Machine-learning estimates, not calculations

ML-r²SCAN+rVV10 predicts that tetragonal W₂B(211) deposited on tetragonal PrSF(001) (remark: this method failed a lab check: work of separation) has an interface separation energy of 1.9 J m⁻².

ML-r²SCAN+rVV10 predicts that F-43m BP(110) on I4/mmm OsAl2(001) has an interface separation energy of 2.2 J m⁻².